Estimates from a network trained on simulations for real and hypothetical materials (not simulated directly).

KSbO3 (R-3), (0001) surface by ML-DFT (r2SCAN) -> surface energy per unit area 0.3 J m⁻²
TaMnH4Pd11Au (I4/mmm), (112) surface by ML-DFT (r2SCAN) -> surface energy per unit area 1.5 J m⁻²
CsAgTe (C2/m), (0 0 1) slab by ML-r2SCAN+rVV10 -> surface energy per unit area 0.2 J m⁻²
SrAgSb (P63/mmc), (10-12) slab by ML-DFT (r2SCAN) -> surface energy per unit area 0.6 J m⁻²